Estimates for ideal, clean interfaces

According to ML-predicted r2SCAN+rVV10, Al(111) on a LaAlO3(11−20) (rhombohedral perovskite structure) substrate (remark: this method failed a lab check: a work of adhesion's change between two substrates) has a work of interfacial separation per unit area of 1.19 J m⁻².

At the ML-predicted r2SCAN+rVV10 level, cubic Nb3Al2C(110) on a tetragonal Hf3Si2(110) substrate shows an interface separation energy of 4.45 J m⁻².

According to ML-predicted r2SCAN+rVV10, rock-salt LaBi(100) on a cubic RhSi(111) substrate has an interface separation energy of 2.12 J m⁻².

According to ML-predicted r2SCAN+rVV10, rhombohedral Al2O3(0001) on an orthorhombic LaYO3(001) substrate has an interface separation energy of 2.12 J m⁻².

According to ML-predicted r2SCAN+rVV10, P63/mmc Ti(0001) on Pm-3m PdCu3(111) has an interface separation energy of 4.31 J m⁻².

According to ML-predicted r2SCAN+rVV10, rhombohedral RbHoSe2(0001) on a rock-salt KI(100) substrate has an interface separation energy of 0.21 J m⁻².

At the ML-predicted r2SCAN+rVV10 level, rhombohedral NaRhO2(0001) on a hexagonal K3Bi(10-10) substrate shows an interface separation energy of 1.03 J m⁻².

At the ML-predicted r2SCAN+rVV10 level, Pm-3m BaMoO3(110) on I4/mcm BaTe2(112) (remark: this method failed a lab check: work of separation) shows an interface separation energy of 1.04 J m⁻².

At the ML-predicted r2SCAN+rVV10 level, rhombohedral BaTiO3(11-20) on a defect chalcopyrite ZnIn2Se4(100) substrate shows an interface separation energy of 0.26 J m⁻².

At the ML-predicted r2SCAN+rVV10 level, tetragonal WSi2(001) on a B2 TbMg(110) substrate shows an interface separation energy of 3.08 J m⁻².

At the ML-predicted r2SCAN+rVV10 level, cubic YPd3(100) on a C40 TaGe2(10-10) substrate shows an interface separation energy of 3.26 J m⁻².

At the ML-predicted r2SCAN+rVV10 level, Ca(001) on a ZrN(001) (rock salt structure) substrate (remark: this method has passed no lab check, and failed one on pairs that react) shows a work of interfacial separation per unit area of 1.3 J m⁻².

According to ML-predicted r2SCAN+rVV10, marcasite-type CuSe2(010) on an orthorhombic Pd2B(110) substrate has an interface separation energy of 1.17 J m⁻².

According to ML-predicted r2SCAN+rVV10, orthorhombic Ni3B(001) on a tetragonal XeF2(101) substrate (remark: this method failed a lab check: work of separation) has an interface separation energy of 1.92 J m⁻².

According to ML-predicted r2SCAN+rVV10, orthorhombic PtGe2(101) on an orthorhombic V6Si5(110) substrate has an interface separation energy of 2.7 J m⁻².

At the ML-predicted r2SCAN+rVV10 level, hexagonal Co(0001) on an antifluorite K2Te(111) substrate (remark: this method failed a lab check: work of separation) shows an interface separation energy of 0.65 J m⁻².

At the ML-predicted r2SCAN+rVV10 level, hexagonal ZrB2(0001) on a cubic ZnSe(111)A substrate (remark: this method failed a lab check: work of separation) shows an interface separation energy of 2.14 J m⁻².

At the ML-predicted r2SCAN+rVV10 level, orthorhombic MoP2(111) on a fcc Co(110) substrate shows an interface separation energy of 3.57 J m⁻².

At the ML-predicted r2SCAN+rVV10 level, I41/amd Sn(100) on I-42d CuInTe2(110) (remark: this method failed a lab check: work of separation) shows an interface separation energy of 0.5 J m⁻².

At the ML-predicted r2SCAN+rVV10 level, η′-Cu6Sn5(001) on a tetragonal NbPd3(101) substrate shows an interface separation energy of 3.29 J m⁻².

According to ML-predicted r2SCAN+rVV10, β′-TaRu(111) on a cubic AlP(111)A substrate (remark: this method failed a lab check: work of separation) has an interface separation energy of 3.3 J m⁻².

At the ML-predicted r2SCAN+rVV10 level, orthorhombic Nb3B4(001) on a zircon-type GdVO4(110) substrate (remark: this method failed a lab check: work of separation) shows an interface separation energy of 2.07 J m⁻².

According to ML-predicted r2SCAN+rVV10, 1T-PdTe2(0001) on a cubic CoSi(111) substrate has an interface separation energy of 1.94 J m⁻².

At the ML-predicted r2SCAN+rVV10 level, cubic Ir3Ge7(100) on a rhombohedral Ca2AsI(10-14) substrate (remark: this method failed a lab check: work of separation) shows an interface separation energy of 1.11 J m⁻².

According to ML-predicted r2SCAN+rVV10, Ce(111) on an YF3(001) (β-YF3 structure) substrate (remark: this method failed a lab check: a work of adhesion's change between two substrates) has a work of interfacial separation per unit area of 1.2 J m⁻².

According to ML-predicted r2SCAN+rVV10, P63/mcm Hf5Si3(10-10) on P63/mmc Nd(0001) has an interface separation energy of 2.8 J m⁻².

At the ML-predicted r2SCAN+rVV10 level, AgMg(110) on a SrO(001) (rock salt structure) substrate (remark: this method failed a lab check: a work of adhesion's change between two substrates) shows a work of interfacial separation per unit area of 0.7 J m⁻².

According to ML-predicted r2SCAN+rVV10, orthorhombic W2C(010) on a cubic YB12(111) substrate has an interface separation energy of 5.46 J m⁻².

According to ML-predicted r2SCAN+rVV10, cubic LaSn3(100) on a cubic SrF2(111) substrate (remark: this method failed a lab check: work of separation) has an interface separation energy of 0.55 J m⁻².

At the ML-predicted r2SCAN+rVV10 level, monoclinic TaAs2(10-1) on a rutile IrO2(101) substrate shows an interface separation energy of 1.94 J m⁻².

At the ML-predicted r2SCAN+rVV10 level, hexagonal Nb3Se4(10-10) on a tetragonal BaTiO3(110) substrate (remark: this method failed a lab check: work of separation) shows an interface separation energy of 1.26 J m⁻².

At the ML-predicted r2SCAN+rVV10 level, P42/nmc HfO2(001) on Immm K2PtS2(001) shows an interface separation energy of 0.45 J m⁻².